Estimates, from a fitted model

# ML-estimated low-frequency dielectric constant
YLi₃Te₃: 14
Ca2CdSi2O7 (P-421m): 11
Al₃GdCa₄O₁₀: 12
Sr₂EuAs₂ (#164): 16
ZrSr₂O₄: 26
MgP₂O₆: 5.6
SrSnGe₃O₉: 9
In₀.₉₁₄₆Mn₀.₀₅₈₄O: 14
YNa₅O₄: 10
CuAlSiHO₅: 7.1
BeVSiO4(OH): 7.8
Nb₂MgHg₃O₉: 22
BaGd6Ge3B6H2O26: 12
CrSnO₄: 19
Pb₀.₉Mg₀.₁TiO₃: 100
PdBr: 10
TiTm₁₂O₂₀: 14
Ga₂Li₃GdF₆: 11
HoP₀.₉₂V₀.₀₈O₄: 9
SnNbTbO₆: 20
PtNiBa₃O₆: 14
Tl₀.₀₅Na₀.₉₅Cl: 6.5
Mo₂VO₇N: 9
Cd₄Nb₂O₉ (#165): 18
GeO₄PrRb: 12
Na3Al2Br9: 5.1
Ba₂NbSc₀.₇In₀.₃La₀.₀₃₆O₆.₀₅: 41
La₂Si₂ZnO₈: 12
GaAs₀.₈Sb₀.₂ (#216): 14
Co₀.₂₃₂₅Fe₀.₆₉₇₅O: 18
SiGe₆O₈: 9
AlGeCl7: 4.0